Estimates for ideal, clean interfaces

Task: estimate the ML-estimated r2SCAN+rVV10 result for a D03 LaMg3(110)/tetragonal AlInAs2(100) [zincblende (110)] junction (remark: this method failed a lab check: work of separation).
Answer: ideal work of separation 1.62 J/m²

Task: estimate the ML-estimated r2SCAN+rVV10 result for a cubic FeSi(100)/cubic CsF(110) junction.
Answer: ideal work of separation 0.67 J/m²

Task: estimate the ML-estimated r2SCAN+rVV10 result for a hexagonal Ni3N(0001)/hexagonal Ti2GaC(0001) junction.
Answer: ideal work of separation 5.79 J/m²

Task: estimate the ML-estimated r2SCAN+rVV10 result for P-4m2 AlInAs2(100) [zincblende (110)] on Pa-3 PtAs2(100).
Answer: ideal work of separation 1.46 J/m²

Task: estimate the ML-estimated r2SCAN+rVV10 result for Ga(010) on a paratellurite-structured TeO2(101) substrate (remark: this method failed a lab check: a work of adhesion's change between two substrates).
Answer: ideal work of separation 0.63 J/m²

Q: What does ML-estimated r2SCAN+rVV10 give for an antiperovskite Ti3AlN(110)/hcp Os(0001) junction?
A: The ideal work of separation is 5.16 J/m².

Task: estimate the ML-estimated r2SCAN+rVV10 result for P63/mmc Re(0001) on P3121 IrGe4(10-10).
Answer: ideal work of separation 3.44 J/m²

Q: What does ML-estimated r2SCAN+rVV10 give for a tetragonal Ni3P(110)/antiperovskite Na3OCl(110) junction (remark: this method failed a lab check: work of separation)?
A: The ideal work of separation is 0.87 J/m².

Q: What does ML-estimated r2SCAN+rVV10 give for I4/mcm Ta2Ni(110) on F-43m InAs(111)A (remark: this method failed a lab check: work of separation)?
A: The ideal work of separation is 2.93 J/m².

Task: estimate the ML-estimated r2SCAN+rVV10 result for a hexagonal Be(0001)/orthorhombic Cu2SnTe3(010) junction.
Answer: ideal work of separation 0.98 J/m²

Q: What does ML-estimated r2SCAN+rVV10 give for a cubic V3Sn(111)/monoclinic TaSe3(10-1) junction?
A: The ideal work of separation is 2.34 J/m².

Task: estimate the ML-estimated r2SCAN+rVV10 result for Be(0001) on N-ended Ta2N(11−21) (ε-Fe2N structure) (remark: this method has passed no lab check, and failed one on pairs that react).
Answer: ideal work of separation 2.68 J/m²

Q: What does ML-estimated r2SCAN+rVV10 give for a β-SiB3(100)/cubic GaSb(110) junction?
A: The ideal work of separation is 2.16 J/m².

Task: estimate the ML-estimated r2SCAN+rVV10 result for Fm-3m Ni(110) on P4/mmm K2PdCl4(001) (remark: this method failed a lab check: work of separation).
Answer: ideal work of separation 1.35 J/m²

Task: estimate the ML-estimated r2SCAN+rVV10 result for Pd(001) on a Ta-terminated TaN(10−12) (tungsten carbide type) substrate (remark: this method has passed no lab check, and failed one on pairs that react).
Answer: ideal work of separation 4.96 J/m²

Task: estimate the ML-estimated r2SCAN+rVV10 result for a hexagonal Ti2AlC(0001)/cubic Rb2O(111) junction (remark: this method failed a lab check: work of separation).
Answer: ideal work of separation 0.39 J/m²

Task: estimate the ML-estimated r2SCAN+rVV10 result for a tetragonal Nb4N5(001)/tetragonal Hf2Si(001) junction.
Answer: ideal work of separation 3.85 J/m²

Q: What does ML-estimated r2SCAN+rVV10 give for P-6m2 MoP(10-11) on Cmcm TlI(010) (remark: this method failed a lab check: work of separation)?
A: The ideal work of separation is 0.88 J/m².

Task: estimate the ML-estimated r2SCAN+rVV10 result for a tetragonal Ga2AsP(001) [zincblende (100)]/monoclinic Bi2O3(10-1) junction.
Answer: ideal work of separation 0.82 J/m²

Task: estimate the ML-estimated r2SCAN+rVV10 result for a δ-Ni2Si(101)/orthorhombic NiFe2O4(100) [spinel (110)] junction (remark: this method failed a lab check: work of separation).
Answer: ideal work of separation 2.2 J/m²

Q: What does ML-estimated r2SCAN+rVV10 give for a fcc Pd(110)/cubic NaBr(100) junction (remark: this method failed a lab check: work of separation)?
A: The ideal work of separation is 0.72 J/m².

Task: estimate the ML-estimated r2SCAN+rVV10 result for La(001) on a ZrO2-terminated cubic perovskite-structured BaZrO3(001) substrate (remark: this method failed a lab check: a work of adhesion's change between two substrates).
Answer: ideal work of separation 1.67 J/m²

Task: estimate the ML-estimated r2SCAN+rVV10 result for a trigonal MgI2(0001)/rhombohedral BaSiF6(10-10) junction.
Answer: ideal work of separation 0.15 J/m²

Q: What does ML-estimated r2SCAN+rVV10 give for a rhombohedral LaAlO3(11-20)/rhombohedral ZnPtF6(01-12) junction?
A: The ideal work of separation is 1.15 J/m².